Learned estimates of DFT results for real and hypothetical materials (not first-principles results):

At the ML-r2SCAN+U level, MnNiCl (R-3m) shows a hole density-of-states effective mass of 4 m_e.
According to ML-r2SCAN+rVV10 with HSE06 band edges, a copper atom occupying a gallium lattice site in Ba3Ga2As4 (C2/c) (growth conditions giving the lowest defect formation energy) (remark: further charges may be stable) has a formation energy in the +2 charge state with the Fermi level at the valence band maximum of 1.4 eV.
According to ML-DFT (r2SCAN), Gd2S4O15 (P21/c) has a longitudinal wave speed cL of 4.7 km/s.
At the ML-DFT (r2SCAN) level, Sc5Ti2Al4Cu4Pd4 (P4/mmm) shows a degree of transport spin polarisation of -11 %.
According to ML-r2SCAN + SOC, Li3GeTe3 (P-1) has a band gap Eg including spin-orbit coupling (r2SCAN) of 1.5 eV.
At the ML-DFT (r2SCAN) level, MgNiIrIn (F-43m) shows an imaginary part of the interband dielectric function at 5 eV of 6.7.
At the ML-DFT (r2SCAN) level, PAu7Ge2 (Cmmm) shows an imaginary part of the interband dielectric function at 0.75 eV of 52.
At the ML-r2SCAN+rVV10 level, Ta3V3Sb6C2 (R-3) shows an imaginary part of the interband dielectric function at 5 eV of 13.
According to ML-r2SCAN+rVV10, Os3AtBr7 (P3m1) has an electron effective mass in the ab plane of 5 m_e.
At the ML-DFT (r2SCAN) level, Sc4CaPt3 (P4/mmm) shows a longitudinal wave speed cL of 4.1 km/s.
According to ML-DFT (r2SCAN), ZrSc2Cu2SnPd2 (Pmm2) has an atomic volume of 17 Å^3/atom.
According to ML-DFT (r2SCAN), In5GaZr (Imma) has an absorptance averaged over the solar spectrum in the opaque limit of 26 %.